A fitted model's guesses for materials that may not exist (not simulated directly):

ML-DFT-HSE06 predicts that the (110) surface of Sc2TeO6 (space group Cmce) (from the bulk band edges) has an IP of 8.3 eV.
ML-DFT-r2SCAN gives the triclinic copper vanadium oxide CuV₂O₆(101) surface (space group P1̄) (from the bulk band edges) an IP of 7.5 eV.
ML-DFT-r2SCAN predicts that the tetragonal calcium oxide CaO₂(110) surface (space group I4/mmm) (from the bulk band edges) has an IP of 4.5 eV.
ML-DFT-r2SCAN gives the orthorhombic AgCu₂PS₄(230) surface (space group Pmn2₁) (from the bulk band edges) an IP of 5.2 eV.
ML-DFT-HSE06 gives the trigonal AlPtSbO₆(101̄2) surface (space group P3̄1c) (from the bulk band edges) an IP of 8.5 eV.
ML-DFT-HSE06 gives the (100) surface of CsMgAgGe4 (space group P21) (from the bulk band edges) an IP of 2.9 eV.
ML-DFT-r2SCAN gives the (0001) surface of Cs3NaMo2S8 (space group P-3m1) (from the bulk band edges) an IP of 5.2 eV.
ML-r²SCAN+rVV10 gives the monoclinic K₂PtPbI₂Br₆(101̄) surface (space group P2₁) (from the bulk band edges) an IP of 6.3 eV.
ML-DFT-r2SCAN gives the (0001) surface of Cu4ScGaO7 (space group P63/mmc) (from the bulk band edges) an IP of 5.2 eV.
ML-DFT-r2SCAN gives the orthorhombic TbInSiO₅(100) surface (space group P2₁2₁2₁) (from the bulk band edges) (remark: 4f levels left out) an IP of 6.9 eV.
ML-DFT-HSE06 gives the orthorhombic magnesium cobalt vanadium oxide Mg₂CoV₂O₈(100) surface (space group Cmce) (from the bulk band edges) an IP of 8.6 eV.
ML-DFT-HSE06 predicts that the tetragonal PH₄AlF₄(100) surface (space group P4₂/mbc) (from the bulk band edges) has an IP of 9.3 eV.